ML estimates for real and hypothetical materials (not first-principles results).

ML-r²SCAN gives tetragonal Y2Zn (I4/mmm) a daylight transmittance of a 10 nm film of 29.7 %. ML-r²SCAN predicts that Rh3PdZn4 (P4/mmm) has a daylight transmittance of a 10 nm film of 27.7 %. ML-r²SCAN gives tetragonal Sc2GeO (I-42d) a daylight transmittance of a 10 nm film of 30.9 %. ML-r²SCAN gives orthorhombic Sc2Pt2CuZn (Immm) a daylight transmittance of a 10 nm film of 27.9 %.